Surrogate-model predictions

In2O3 (Ia-3), migration of interstitial Si, bixbyite, charge +2 by ML-estimated r2SCAN => diffusion barrier 1.57 eV
Ge (Fd-3m), Re migration by the interstitial mechanism, diamond-cubic, charge +1 by ML-r2SCAN => diffusion barrier 0.9 eV
C (Fd-3m), Nb migration by the interstitial mechanism, diamond-cubic, charge +3 by ML-predicted r2SCAN => activation energy for migration 2.21 eV
tetragonal ZrO2, interstitial K atom in the +1 charge state by ML-predicted HSE06 => migration barrier 1.63 eV
zircon, ZrSiO4, S interstitial carrying total charge -2 by surrogate HSE06 => hopping barrier for long-range diffusion 0.45 eV
rock-salt MgO, +1 state of Sb substituting Mg and migrating via a Mg vacancy by ML-predicted r2SCAN => hopping barrier for long-range diffusion 3.37 eV
bulk 2H-WSe2, interstitial vanadium diffusion, q=0 by estimated DFT (r2SCAN) => migration barrier 1.37 eV
BN (F-43m), Be migration by the interstitial mechanism, zinc-blende, charge 0 by ML-estimated r2SCAN => migration barrier 1.62 eV
Sc2O3 (Ia-3), -1 state of mobile interstitial F, bixbyite by ML-r2SCAN => migration enthalpy 1.72 eV
Ga2O3, Lu atom at an interstitial site in charge state +3, β-phase by ML-HSE06 => migration barrier 1.51 eV
ZnTe, W_i(0), zinc-blende by ML-estimated r2SCAN => long-range migration barrier 1.07 eV
hafnon, HfSiO4, interstitially diffusing Ar carrying total charge 0 by ML-estimated r2SCAN => migration barrier 0.17 eV